Neural-network predictions for real and hypothetical materials (not first-principles results)

junction between KNbO3 and PbTi0.75Zr0.25O3, strained to BaHf0.25Ti0.75O3 (001) by an ML model of a dielectric-dependent hybrid with spin–orbit coupling (remark: this method failed a lab check) -> hole barrier from the first layer into the second layer -0.77 eV
La0.5Y0.5ScO3/CaHfO3 on Ca0.5Pb0.5SnO3(001) by an ML model of a dielectric-dependent hybrid with spin–orbit coupling (remark: this method failed a lab check) -> hole barrier from the first layer into the second layer 0.50 eV